## VCoB2 (Pmc21)
ML-r²SCAN results
plasma frequency: 2.3 eV

## amorphous 61.2SnO₂-29.5ZnO-9.3Ga₂O₃ (mol%)
ML-r2SCAN+rVV10 results
remark: a learned potential made the glass
formation energy: -1.8 eV/atom